orthorhombic Sr2Si(001)/rhombohedral NaNO3(10-11) interface; ML-r2SCAN+rVV10 (remark: this method failed a lab check); interfacial work of separation: 1.5 J m-2
orthorhombic Zr3AlN(010)/cubic ZrC(100) interface, coincidence cell 2; ML-r2SCAN+rVV10 (remark: this method failed a lab check); interfacial work of separation: 3.2 J m-2
P213 RhSi(111) on Fddd MgGe2(001), fit 2; ML-r2SCAN+rVV10 (remark: this method failed a lab check); interfacial work of separation: 2.5 J m-2
Fm-3m TaC(100) on C2/c VS4(11-1); ML-r2SCAN+rVV10 (remark: this method failed a lab check); interfacial work of separation: 0.8 J m-2
rhombohedral AlF3(10-14)/fcc Ni(110) interface; ML-r2SCAN+rVV10 (remark: this method failed a lab check); interfacial work of separation: 1.1 J m-2
tetragonal Ti5Se4(110)/cubic Cu3Au(100) interface; ML-r2SCAN+rVV10 (remark: this method failed a lab check); interfacial work of separation: 1.6 J m-2
hexagonal PrBr3(10-11)/orthorhombic InS(101) interface, coincidence cell 2; ML-r2SCAN+rVV10 (remark: this method failed a lab check); interfacial work of separation: 0.3 J m-2
monoclinic Pt5Se4(001)/hexagonal MoTe2(0001) interface; ML-r2SCAN+rVV10 (remark: this method failed a lab check); interfacial work of separation: 0.5 J m-2